{"compound": "In (101) on top of fluorite-type PbF2 (110)", "method": "ML-r2SCAN+rVV10 with HSE06 band edges", "n-type SBH [eV]": 1.96}
{"compound": "Fe (110) on top of andalusite-type Al2SiO5 (101)", "method": "ML-r2SCAN+rVV10 with HSE06 band edges", "n-type SBH [eV]": 2.75}
{"compound": "Pt (001) on top of orthorhombic perovskite-type NaTaO3 (001)", "method": "ML-r2SCAN+rVV10 with HSE06 band edges", "n-type SBH [eV]": 0.96}
{"compound": "V (110) on top of lithium metasilicate-type Li2SiO3 (100)", "method": "ML-r2SCAN+rVV10 with HSE06 band edges", "n-type SBH [eV]": 1.98}
{"compound": "Cd (0001) on top of Sr-terminated orthorhombic perovskite-type SrZrO3 (010)", "method": "ML-r2SCAN+rVV10 with HSE06 band edges", "n-type SBH [eV]": 2.11}
{"compound": "Co (0001) on top of lithium niobate-type LiTaO3 (10−10)", "method": "ML-r2SCAN+rVV10 with HSE06 band edges", "n-type SBH [eV]": 1.44}
{"compound": "Cr(110) on MgO(110) (rock salt structure)", "method": "ML-r2SCAN+rVV10 with HSE06 band edges", "n-type SBH [eV]": 2.53}
{"compound": "Cr(110) on Zr-ended SrZrO3(010) (orthorhombic perovskite structure)", "method": "ML-r2SCAN+rVV10 with HSE06 band edges", "n-type SBH [eV]": 1.39}
{"compound": "Cu (111) on top of Sr-terminated orthorhombic perovskite-type SrHfO3 (101)", "method": "ML-r2SCAN+rVV10 with HSE06 band edges", "n-type SBH [eV]": 2.64}
{"compound": "Pd(111) on ZrSiO4(100) (zircon structure)", "method": "ML-r2SCAN+rVV10 with HSE06 band edges", "n-type SBH [eV]": 2.62}
{"compound": "Cu (111) on top of orthorhombic perovskite-type LaInO3 (001)", "method": "ML-r2SCAN+rVV10 with HSE06 band edges", "n-type SBH [eV]": 1.62}
{"compound": "Cu (001) on top of lithiophosphate-type Li3PO4 (010)", "method": "ML-r2SCAN+rVV10 with HSE06 band edges", "n-type SBH [eV]": 4.13}